At the ML-HSE06 level, substitutional sulfur on the phosphorus site (S_P) in monoclinic Ca3Ge2P4 (P21/c, monoclinic) (remark: further charges may be stable) shows a transition level ε(+/0) measured from the VBM of 1.38 eV.
According to ML-r2SCAN with HSE06 band edges, a vacant selenium site (Va_Se) in tetragonal Ag2MgSnSe4 (I-4, tetragonal) (remark: further charges may be stable) has an acceptor ionization energy (0/−) of 1.43 eV.
According to ML-r2SCAN+rVV10, glassy Si–K–Ti–O (30.3 at.% Si, 3.9 at.% K, 1.1 at.% Ti and 64.7 at.% O) (remark: a learned potential made the glass) has a formation energy E_f of -2.96 eV per atom.
According to ML-r2SCAN+rVV10 with HSE06 band edges, Ru(0001) on SiO2(0001) (quartz structure) has an n-type Schottky barrier of 2.70 eV.
According to ML-r2SCAN, orthorhombic TiGa3Si2 (Pmmn, orthorhombic) has a modulus of rigidity of 68 GPa.
According to ML-HSE06, monoclinic Ba2YF7 (C2/c, monoclinic) has an electronic contribution to the dielectric constant of 2.35.
According to ML-r2SCAN, tetragonal Mg2SnGeAs4 (I-4, tetragonal) has a high-frequency dielectric constant ε∞ (r2SCAN) of 9.8.
According to ML-r2SCAN+rVV10, TiS3 monolayer on a Hf (0001) electrode has an unrelaxed work of adhesion of 6.54 J/m².
According to ML-r2SCAN with HSE06 band edges, substitutional nitrogen on the oxygen site (N_O) in orthorhombic indium vanadate (remark: further charges may be stable) has a transition level ε(+/0) measured from the VBM of 0.94 eV.
At the ML-r2SCAN with HSE06 band edges level, ZnO (10-10) covered by Zr2Si (remark: this method failed a lab check) shows an n-type Schottky barrier of -0.21 eV.
At the ML-r2SCAN level, c-BN (001) covered by Ir2Si shows an interface energy E_int of 3.83 J/m².
According to ML-r2SCAN, orthorhombic Ba3Al8Pt3 (Immm, orthorhombic) has an ωp of 3.00 eV.
At the ML-r2SCAN level, the (010) surface of HfInB (C2/m) shows a work function φ of 4.10 eV.
According to ML-r2SCAN+U, SnCrF5 (C2/c) has a modulus of rigidity of 22.5 GPa.
According to ML-r2SCAN+rVV10, melt-quenched amorphous germanium-antimony-tellurium (28 at.% Ge, 35 at.% Sb and 37 at.% Te) (remark: a learned potential made the glass) has a dens. of 5.77 g/cm^3.
According to ML-r2SCAN+rVV10, K2PbNpS4 (P2/m) has a me* of 8.9 m_0.
According to ML-r2SCAN+rVV10, hexagonal Ni3SnSe4 (P63/mmc, hexagonal) has a formation energy from the elements of -0.32 eV per atom.
At the ML-r2SCAN level, monoclinic Si9Sn3Ge4S32 (Cm, monoclinic) shows a predicted band gap of 2.00 eV.
According to ML-r2SCAN, tetragonal Zn5In2S8 (I-4m2, tetragonal) has a hole effective mass of 1.03 m_0.
According to ML-r2SCAN with HSE06 band edges, Nb3Ir on BAs(110) (remark: this method failed a lab check) has an n-type Schottky barrier of 1.37 eV.
At the ML-HSE06 level, monoclinic CdZn2(PO4)3 (C2, monoclinic) shows an electronic contribution to the dielectric constant of 2.86.
According to ML-r2SCAN+rVV10 with HSE06 band edges, Sn (100)/fluorite-type ThO2 (111) has an n-type Schottky barrier of 2.48 eV.
According to ML-r2SCAN+rVV10 with HSE06 band edges, monolayer PdS2 on HfSiS (remark: this method failed a lab check) has an n-type Schottky barrier of 0.76 eV.
At the ML-r2SCAN level, tetragonal MgZr3N (P4/mmm, tetragonal) shows an intrinsic resistivity at 300 K of 39.7 micro-ohm cm.